Estimated by a model fitted to DFT

formula, case, method, pair binding energy (N_O(+2) + Sc_Hf(-1) → N_O–Sc_Hf(+1)) [eV]
monoclinic HfO2, N_O-Sc_Hf complex, surrogate HSE06, 0.81